Estimates from a network trained on simulations for possibly hypothetical materials (not first-principles results).

Al0.125Ga0.875Sb/ZnSe0.0625Te0.9375 on GaSb(001) / ML-HSE06 + SOC (remark: this method failed a lab check) / hole barrier from the first layer into the second 0.7 eV
MnFe3Ga4 in I4/mmm, #139, (112) slab / ML-r²SCAN / surface energy 1.3 J/m2
Mg2VI6 in P-42m, #111 / ML-r²SCAN+U+rVV10 / mean electron effective mass 4 m_e
Ta5TiFe2Co4 in P3, #143 / ML-GGA-PBEsol / phonon-limited resistivity at 300 K 113 μΩ cm